a Ta5Si3/AlN (10-10) Schottky contact was studied in ML-DFT (r2SCAN), where its energy per unit interface area equals 2.68 J/m2.